Neural-network predictions for known or invented materials (not first-principles results):

1. Al2Zn2Ni9W (I41/amd): ML-r2SCAN plasma frequency 2.73 eV
2. ordered W₀.₂₅Mo₀.₇₅Se₂ (P6̄m2, hexagonal): ML-r2SCAN and r2SCAN+rVV10 static permittivity 12.7
3. Zn₂Cd₃Se₃S₂ (C222, orthorhombic): ML-r2SCAN+rVV10 shear modulus 20.1 GPa
4. ML MoTe₂ in contact with 1T-TaS₂: ML-r2SCAN+rVV10 with HSE06 band edges (remark: this method failed a lab check) electron barrier 1.16 eV
5. ZrZn₂/AlP(001) contact: ML-r2SCAN with HSE06 band edges (remark: this method failed a lab check) electron barrier 0.51 eV
6. NbPd₆Al (P4/mmm, tetragonal): ML-r2SCAN energy of formation -0.55 eV per atom
7. RhSr2Ge2 (I4/mmm), (103) surface: ML-r2SCAN work function 2.92 eV
8. ML InSe in contact with NbN(100): ML-r2SCAN+rVV10 with HSE06 band edges (remark: this method failed a lab check) electron barrier 0.27 eV
9. triclinic HfZrO₄(001) [baddeleyite (001)]/tetragonal Zr₃GeO₈(001) interface: ML-r2SCAN+rVV10 with HSE06 band edges valence offset (film less substrate) 0.36 eV
10. Y₂Zn₄CuP₃ (P4̄m2, tetragonal): ML-r2SCAN plasma frequency 3.57 eV
11. RuGe (P213): ML-r2SCAN bulk modulus 196 GPa
12. ML WS₂ in contact with Mo(111): ML-r2SCAN+rVV10 unrelaxed work of separation 1.58 J/m²
13. ZnBeTi₂N₄ (I4̄, tetragonal): ML-HSE06 energy of formation -1.11 eV per atom
14. Li₂TaNbSe₄ (P6̄m2, hexagonal), neutral Nb vacancy defect, Nb-rich conditions: ML-r2SCAN defect formation energy 3.68 eV
15. Ti₉C₂O₄ (P3̄c1, trigonal), neutral O vacancy defect, O-rich conditions: ML-r2SCAN defect formation energy 5.60 eV
16. Hf₂SnO₆ (P3̄1m, trigonal): ML-B3LYP electronic permittivity 4.08
17. (1 0 0) Ba₃Sb₂(PO₄)₄ surface (C2/c, monoclinic): ML-r2SCAN ionization potential 6.01 eV
18. CaPbS2 (P21/c), temperature: 300: ML-r2SCAN+rVV10 mean lattice thermal conductivity with one isotope of each element at 300 K by the Boltzmann equation in r2SCAN 2.05 W/(m K)
19. (0 0 1) Cr₂Si surface (I4/mmm, tetragonal): ML-r2SCAN surface energy 2.03 J/m²
20. Mg2Si2AsN3 (C2), Rh on Mg's site: ML-HSE06 (remark: further charges may be stable) transition level above valence band (+1/0) 0.92 eV
21. trigonal SrMg₂Sb₂(101̄1)/spinel ZnCr₂O₄(100): ML-r2SCAN+rVV10 (remark: this method failed a lab check) work of separation 1.58 J/m²
22. (0 0 1) SnS surface (P2/c, monoclinic), from the bulk band edges: ML-r2SCAN ionization potential 4.68 eV
23. Sc₂S₃ (C2/m, monoclinic), P substitutional on S: ML-r2SCAN with HSE06 band edges (remark: further charges may be stable) transition level above valence band (0/-1) 0.71 eV
24. Rh₂Pt₃ (I4/mmm, tetragonal): ML-r2SCAN predicted band gap 0.00 eV
25. amorphous Bi₀.₆₆Al₀.₂₆Zr₀.₀₈O₁.₅₄: ML-r2SCAN (remark: a learned potential made the glass) static dielectric constant 21.4
26. (3 1 0) CdZn₃Si₄As₈ surface (P4̄, tetragonal): ML-r2SCAN ionization potential 5.29 eV
27. amorphous Hf37Ag32Te20Se11: ML-r2SCAN+rVV10 (remark: a learned potential made the glass) density 10.26 g/cm³
28. Ti₃SiBi₂Mo₄ (Pm, monoclinic): ML-r2SCAN plasma frequency 2.20 eV
29. Cs3Al2Sb3 (Cmcm): ML-r2SCAN+rVV10 bulk modulus 18.9 GPa
30. La₃Zn₄Ge₂Pt₃ (Pmma, orthorhombic): ML-r2SCAN plasma frequency 3.02 eV
31. BiCr₃(BO₃)₄ (R32, rhombohedral): ML-r2SCAN+U hole mass 3.6 m_e
32. (1 3 0) Y₁₆PSe₁₅ surface (Pmmm, orthorhombic): ML-r2SCAN surface energy 0.60 J/m²